Estimates for ideal, clean interfaces

Q: What does ML-r²SCAN+rVV10 give for Hf(0001) on PtSi(210) (MnP structure) (remark: this method has passed no lab check, and failed one on pairs that react)?
A: The work of separation is 4.1 J m⁻².